Surrogate-model predictions

compound, method, remark, work of separation W_sep [J m⁻²]
AuSn (10-11)/Mo (111), surrogate r2SCAN+rVV10, -, 3.15
TaN (10-11) (P-6m2)/BaGeO3 (001), surrogate r2SCAN+rVV10, this method failed a lab check: work of separation, 1.51
YSe (100)/HfSiO4 (110), surrogate r2SCAN+rVV10, this method failed a lab check: work of separation, 0.76
Ta2Se (001)/Zr (0001), surrogate r2SCAN+rVV10, -, 1.95
LaZn (110)/Ca2Sn (001), surrogate r2SCAN+rVV10, this method failed a lab check: work of separation, 1.18
W5Si3 (100)/Zr2Si (001), surrogate r2SCAN+rVV10, -, 3.62
BaF2 (110) (fluorite structure) with a Tl (0001) overlayer, surrogate r2SCAN+rVV10, this method failed a lab check: a work of adhesion's change between two substrates, 0.33
LaNi2 (100)/Nb3Te (110), surrogate r2SCAN+rVV10, -, 3.67
GaSb (110)/RbTmO2 (10-14), surrogate r2SCAN+rVV10, -, 0.45
BaZnO2 (10-12)/InGaO3 (11-20), surrogate r2SCAN+rVV10, -, 2.04
PtTe2 (0001)/hexagonal BN (0001), surrogate r2SCAN+rVV10, this method failed a lab check: work of separation, 0.29
Cu3NbSe4 (100)/XeF2 (101), surrogate r2SCAN+rVV10, -, 0.42